These calculated values have been blurred a little, so none is exact

[approximate HSE06] α-quartz SiO2 (P3221), Mg on Si's site next to interstitial Cu (remark: Mg_Si–Cu_i(+1) can rearrange into a lower defect; Mg_Si–Cu_i can rearrange into a lower defect; the host may rearrange around Mg_Si(0)): pair binding energy (Mg_Si(0) + Cu_i(+1) → Mg_Si–Cu_i(+1)) = 2.85 eV
[approximate HSE06] alpha-GaN, Fe substituting for Ga and a vacancy left by a missing Ga atom side by side: -1/-2 ionization level above the VBM = 1.74 eV
[approximate HSE06] α-Al2O3, Mg substituting for Al paired with a vacant O site: complex binding energy for total charge 0 = 0.54 eV
[approximate HSE06] polar orthorhombic HfO2, C occupying one O site as a nearest neighbour of Si substituting for Hf: +4/+2 thermodynamic level (from VBM) = 3.19 eV
[approximate HSE06] quartz-type GeO2, Al_Ge-Hf_Ge complex: transition level above valence band (0/-1) = 1.4 eV
[approximate r2SCAN] Si (Fd-3m), Be in interstitial configuration [+2], diamond-cubic (remark: The lowest form's or the saddle's largest moves, in the smaller cell and then in HSE06, add up to over 0.8 Å, so HSE06's value is less sure): energy barrier for diffusion (excluding formation) (in all three dimensions) = 0.08 eV
[approximate r2SCAN] Ga2O3 (C2/m), Al_Ga–V_Ga complex [-3], β-phase (remark: r2SCAN's barrier changed by -0.31 eV from the smaller supercell to the larger, so it may not be converged in the cell's size): migration barrier (along [0 1 0]) = 2.56 eV
[approximate r2SCAN] ZrO2, Ta(i)^+2, monoclinic, unpaired electrons: 1: energy barrier for diffusion (excluding formation) (along [1 0 1]) = 2.42 eV
[approximate HSE06] HfZrO4, 0 state of Mn atom at an interstitial site, ordered ferroelectric, unpaired electrons: 1 (remark: If the spin changes on the way, to 3 unpaired electrons, the barrier in r2SCAN could be as low as 1.76 eV; If the spin changes on the way, to 3 unpaired electrons, the barrier in HSE06 could be as low as 1.50 eV): diffusion barrier (along [1 0 0]) = 2.54 eV
[approximate HSE06] wurtzite AlN (P63mc), nearest-neighbor pair of substitutional Ca on the Al sublattice and Ca in place of one Al atom: binding energy of the complex formed via Ca_Al(+1) + Ca_Al(+1) → Ca_Al–Ca_Al(+2) = 0.05 eV
[approximate HSE06] zinc-blende SiC, C_Si-H_i complex: binding energy associated with C_Si(0) + H_i(+1) → C_Si–H_i(+1) = 1.35 eV